Estimated by a model fitted to DFT

CaCu5-type YCo₅(101̄0)/tetragonal Hf₂Si(211) by estimated r²SCAN+rVV10 -> work of separation 4.6 J/m^2
cubic ZrN(100)/tetragonal CdZnTe₂(001) [zincblende (100)] by estimated r²SCAN+rVV10 (remark: this method failed a lab check: work of separation) -> work of separation 1.1 J/m^2
orthorhombic ZrGe₂(010)/hexagonal ZnO(112̄0) by estimated r²SCAN+rVV10 (remark: this method failed a lab check: work of separation) -> work of separation 2.6 J/m^2
R-3m NaErS2(10-11) on Fm-3m Na2O(111) by estimated r²SCAN+rVV10 -> work of separation 0.6 J/m^2
face-centered cubic Au(100)/spinel MgSc₂S₄(100) by estimated r²SCAN+rVV10 (remark: this method failed a lab check: work of separation) -> work of separation 0.9 J/m^2
FeB-type ZrGe(001)/cubic Cu₃Au(110) by estimated r²SCAN+rVV10 -> work of separation 2.6 J/m^2
tetragonal Sn(101)/orthorhombic Ta₅B₆(111) by estimated r²SCAN+rVV10 -> work of separation 2.6 J/m^2
CuAu(101) on Pd2Si(0001) (Fe2P structure) by estimated r²SCAN+rVV10 (remark: this method has passed no lab check, and failed one on pairs that react) -> work of separation 2.6 J/m^2